Surrogate-model predictions

| Formula | Symmetry | Case | Method | Remark | Result |
|---|---|---|---|---|---|
| Si2N2O | Cmc21 | Li on the Si sublattice and substitutional Ba on the Si site on neighbouring sites | ML-predicted HSE06 | shallow levels aren't counted | ε(-2/-3) measured down from the conduction band edge 3.11 eV |
| diamond cubic Si | Fd-3m | nearest-neighbour pair of Ge at a site normally held by Si and I occupying one Si site | ML-HSE06 | - | energy released by the reaction Ge_Si(0) + I_Si(+1) → Ge_Si–I_Si(+1) 0.16 eV |
| Al2O3 | R-3c | mobile interstitial C carrying total charge +2, corundum | ML-predicted HSE06 | - | activation energy for migration 2.47 eV |
| 4H-SiC | - | extra, interstitial Si atom beside Ge on the Si site | ML-HSE06 | - | fixed-charge binding energy (q = 0) -0.11 eV |
| m-HfO2 | - | Ta on Hf's site next to interstitial C | ML-estimated HSE06 | - | pair binding energy for a Fermi level at mid-gap 0.08 eV |
| NiSi2 | - | S_Si-V_Si pair, fluorite-type | estimated r2SCAN | - | long-range migration barrier 1.49 eV |
| 2H-MoS2 | - | C_S-Sn_Mo complex | ML-HSE06 | - | charge-neutral pair binding energy 0.6 eV |
| zircon-type HfSiO4 | - | substitutional zinc on the hafnium sublattice beside silicon at a hafnium site | ML-predicted HSE06 | - | binding energy at E_F = the valence band's top 0.42 eV |
| BN | F-43m | Ta at a B site next to an extra, interstitial Be atom | ML-estimated HSE06 | - | neutral complex dissociation energy 1.91 eV |
| C | Fd-3m | C atom at an interstitial site paired with an extra, interstitial Cl atom | ML-HSE06 | - | equilibrium binding energy at the conduction band's bottom 4.04 eV |
| InP | F-43m | vacancy-mediated C_P (V_P partner), q = 0, zinc-blende | surrogate r2SCAN | - | migration barrier 2.24 eV |
| YF3 | - | Ga on interstitial sites [+3], orthorhombic | surrogate r2SCAN | - | diffusion barrier 1.63 eV |
| rutile SnO2 | P42/mnm | substitutional Ta on the Sn site in the first coordination shell of O at an interstitial site | estimated HSE06 | - | Fermi-level-dependent binding energy at mid-gap 0.56 eV |
| anatase TiO2 | - | C occupying one O site paired with one K atom in an interstitial position at nearest-neighbour distance | estimated HSE06 | shallow levels aren't counted | +5/+2 level relative to the VBM 3.02 eV |
| wurtzite AlN | P63mc | O_N-Mn_i complex | surrogate HSE06 | shallow levels aren't counted | depth of the 0/-1 level below the CBM 0.51 eV |
| hexagonal La2O3 | - | nearest-neighbor pair of a Co atom at an interstitial site and Y replacing a La atom | ML-HSE06 | - | binding energy for Y_La(0) + Co_i(0) → Y_La–Co_i(0) 0.22 eV |
| wurtzite GaN | - | Li_Ga substitutional defect immediately neighbouring a single Cu interstitial | ML-HSE06 | - | pair binding energy at total charge +1 2.89 eV |
| InGaZnO4 | P2/m | complex of Sc in place of one Zn atom and W on the Zn site, an ordered alloy | surrogate HSE06 | - | binding energy (attraction positive) for Sc_Zn(+1) + W_Zn(+1) + e⁻ → Sc_Zn–W_Zn(+1) -0.11 eV |
| β-Ga2O3 | - | O on Ga's site next to S on O's site | ML-estimated HSE06 | - | binding energy (positive if they attract) (Fermi level at the conduction band's bottom) 2.04 eV |
| m-O₂Zr | - | Mg on the Zr site next to a vanadium interstitial | ML-predicted HSE06 | shallow levels aren't counted | (+/0) level relative to the valence band maximum 2.94 eV |
| β-Si3N4 | - | B on Si's site next to C on Si's site | surrogate HSE06 | - | fixed-charge binding energy for B_Si(-1) + C_Si(-2) → B_Si–C_Si(-3) -0.6 eV |
| zinc-blende ZnTe | - | Mo on the Zn sublattice and P occupying one Te site on neighbouring sites | ML-predicted HSE06 | - | complex binding energy, Mo_Zn(+1) + P_Te(-1) → Mo_Zn–P_Te(0) 0.6 eV |
| wurtzite ZnO | - | Cu-on-Zn substitution and a single C atom replacing O side by side | surrogate HSE06 | shallow levels aren't counted | +1/0 level, VBM-referenced 1.19 eV |
| cubic BAs | F-43m | substitutional N on the As site adjacent to substitutional Ge on the B site | ML-predicted HSE06 | - | binding energy, neutral complex from neutral partners 1.4 eV |
| rutile GeO2 | - | Al on Ge's site next to Cd on Ge's site | estimated HSE06 | shallow levels aren't counted | E_C − ε(+1/0) 3.62 eV |
| α-quartz SiO2 | - | nearest-neighbor pair of a Li_i interstitial and Na in place of one Si atom | estimated HSE06 | shallow levels aren't counted | 0/-1 thermodynamic level below the CBM 5.48 eV |
| zinc-blende GaSb | - | I on Sb's site next to a vacancy of Ga | surrogate HSE06 | - | energy gain upon I_Sb(+2) + v_Ga(-2) → I_Sb–v_Ga(0) 1.61 eV |
| bulk 2H-WSe2 | - | Mn on W's site next to Na on W's site | estimated HSE06 | - | binding energy (Fermi level at mid-gap) 1.08 eV |
| Hf0.5Zr0.5O2 in hafnia's polar orthorhombic form, with Hf and Zr in alternate (001) planes | - | aluminum at a zirconium site next to a Ca_Zr substitution | estimated HSE06 | - | stabilization energy of the pair in Al_Zr(-1) + Ca_Zr(0) → Al_Zr–Ca_Zr(-1) 1.15 eV |
| zinc-blende GaAs | - | substitutional Sc on the Ga site next to one W atom in place of a host Ga atom | ML-predicted HSE06 | - | complex binding energy, Sc_Ga(0) + W_Ga(+1) → Sc_Ga–W_Ga(+1) 0.1 eV |
| zinc-blende SiGe | F-43m | nearest-neighbor pair of Hf in place of one Si atom and a B_Ge substitution, an ordered alloy | surrogate HSE06 | - | binding energy (positive if they attract) (between neutral defects) 0.32 eV |
| zinc-blende ZnS | - | nearest-neighbor pair of a Hf atom occupying a Zn site and Ca at a Zn site | ML-HSE06 | - | binding energy for E_F pinned at the valence band's top 0.13 eV |